formula & space group & theory & imaginary part of the interband dielectric function at 0.75 eV \\
\hline
monoclinic Ag1 Ni1 Sr3 & No. 12 & ML-DFT (r2SCAN) & 40.2 \\
tetragonal Fe1 Nb4 Ru1 & No. 97 & ML-DFT (r2SCAN) & 86 \\
orthorhombic Sn5 Y2 Zn3 & No. 72 & ML-DFT (r2SCAN) & 63 \\
tetragonal Cr1 Nb1 Pt6 & No. 123 & ML-DFT (r2SCAN) & 48.2 \\
monoclinic Au6 Mn2 Pt1 & No. 12 & ML-DFT (r2SCAN) & 41.9 \\
monoclinic As6 Hf1 Ho5 & No. 12 & ML-DFT (r2SCAN) & 1.30 \\
orthorhombic Bi4 Mg1 Pd15 & No. 20 & ML-DFT (r2SCAN) & 54 \\
tetragonal Co2 Mg1 Zr2 & No. 127 & ML-DFT (r2SCAN) & 48.3 \\